Ba₃BeB₁₂O₂₂ (space group I4̄2m) was studied in ML-r²SCAN, where its hole effective mass equals 7.3 m_e.
Within ML-r²SCAN+rVV10, Ge₁₂H₁₁F₂HgNOSe (space group P1̄) is found to have a hole effective mass of 1.48 m_e.
Ca₂RhSbO₆ (space group C2/m) was studied in ML-HSE06, where its hole effective mass equals 2.22 m_e.
Within ML-r²SCAN+U, Cr₂InAgF₈ (space group Imm2) is found to have a hole effective mass of 9.7 m_e.
Within ML-r²SCAN+rVV10, RbSrBr2Cl (space group Cmcm) is found to have a hole effective mass of 3.4 m_e.
Within ML-r²SCAN+rVV10, RbNbSe₂ (space group P6₃/mmc) is found to have a hole effective mass of 0.72 m_e.
Within ML-r²SCAN+rVV10, Cs₄Sb₂I₈Br₃Cl (space group C2/m) is found to have a hole effective mass of 1.15 m_e.
Rb₂KAsS₄ (space group I4̄2m) was studied in ML-r²SCAN+rVV10, where its hole effective mass equals 2.54 m_e.
Li3AlMo3N6 (space group P63/mmc) was studied in ML-r²SCAN, where its hole effective mass equals 0.58 m_e.
C₁₀H₁₈N₂O₈Mn (space group P2₁/c) was studied in ML-r²SCAN+rVV10, where its hole effective mass equals 17.9 m_e.
Within ML-r²SCAN+rVV10, AlSb (space group P4₂/mnm) is found to have a hole effective mass of 0.50 m_e.
Within ML-r²SCAN, Ba₂LaCd₂TaO₈ (space group P4/mmm) is found to have a hole effective mass of 0.78 m_e.
Within ML-r²SCAN+rVV10, Rb2NaLaBr6 (space group Fm-3m) is found to have a hole effective mass of 2.06 m_e.
Ca4Si2O7F2 (space group P21/c) was studied in ML-r²SCAN, where its hole effective mass equals 9.4 m_e.
Within ML-HSE06 with spin-orbit coupling where it matters, averaged at 300 K, over all directions, YHfTl2In3Se9 (space group P3) is found to have a direction-averaged hole mass from HSE06 of 0.70 m_e.
Within ML-r²SCAN, RbCd(GeO₃)F (space group P6̄m2) is found to have a hole effective mass of 2.92 m_e.
Within ML-r²SCAN+U, Mo₇W₈SeO₄₈ (space group P1̄) is found to have a hole effective mass of 5.6 m_e.
Within an ML model of a calculation of effective masses (r²SCAN on HSE06's structure, without spin-orbit coupling), Sr₄Bi₆O₁₃ (space group Amm2) is found to have a ⟨mh*⟩ of 1.73 m_e.
CoInO(AsO₄) (space group Cmce) was studied in ML-r²SCAN, where its hole effective mass equals 9.0 m_e.
Sc₂MoO₆ (space group P4₂/mnm) was studied in ML-r²SCAN, where its hole effective mass equals 1.97 m_e.
NiTiF₆ (space group R3̄) was studied in ML-r²SCAN+U, where its hole effective mass equals 17.0 m_e.
K₃SmGa₃B₁₂S₁₂I (space group P6₃22) was studied in ML-r²SCAN, where its hole effective mass equals 3.4 m_e.
Within ML-r²SCAN+rVV10, C₅H₁₀N₂O₂ (space group P2₁/c) is found to have a hole effective mass of 7.4 m_e.
LuCuTe₃ (space group Pbam) was studied in ML-r²SCAN, where its hole effective mass equals 0.55 m_e.
Within ML-r²SCAN, CePu₂O₆ (space group P3̄m1) is found to have a hole effective mass of 3.9 m_e.
AgBiCl₄ (space group C2/c) was studied in ML-r²SCAN+rVV10, where its hole effective mass equals 3.9 m_e.
Within ML-r²SCAN+rVV10, Rb₆AgCl₅ (space group P6̄m2) is found to have a hole effective mass of 5.6 m_e.
Within ML-r²SCAN+rVV10, Mg3(SbO4)2·8H2O (space group C2/m) is found to have a hole effective mass of 8.4 m_e.
Within ML-r²SCAN, Ca2La3P3O13 (space group P63/m) is found to have a hole effective mass of 5.6 m_e.
Within ML-r²SCAN+rVV10, TiSiOF₆ (space group P2₁/c) is found to have a hole effective mass of 18.4 m_e.
Within ML-r²SCAN+rVV10, NaPrSnSeS₂ (space group P3m1) is found to have a hole effective mass of 0.79 m_e.
Within ML-r²SCAN, K2CdSb(SH)S3 (space group P-1) is found to have a hole effective mass of 3.16 m_e.